Compound  Functional  ρ [g/cm³]
glassy Ge₂₁As₉Te₂₄S₄₆  an ML model of a learned potential  3.6
amorphous Ge35Si11Te32Ga22  an ML model of a learned potential  4.9
glassy Sc₀.₅₈Ge₀.₄₂O₁.₄₈₉N₀.₁₄₇  an ML model of a learned potential  3.9
glassy (MgO)₀.₄₅₉(SiO₂)₀.₃₆₅(Al₂O₃)₀.₁₇₆  an ML model of a learned potential  2.7
amorphous Si44Sr35N21 oxynitride with 35% N  an ML model of a learned potential  3.8
glassy La₀.₅₂Si₀.₄₈O₁.₅₈₈N₀.₁₀₁  an ML model of a learned potential  4.7
amorphous Sr42Se39Y19 oxide  an ML model of a learned potential  4.3
glassy Ge₂₄Te₂₃S₅₃  an ML model of a learned potential  3.3
amorphous Ta77Si23 oxide  an ML model of a learned potential  5.5
glassy Ge₂₆As₁₆S₅₈  an ML model of a learned potential  2.9
amorphous Si56Sr23Y15Mg6 oxide  an ML model of a learned potential  3.4
glassy Ge₉Sb₂₂S₆₉  an ML model of a learned potential  3.3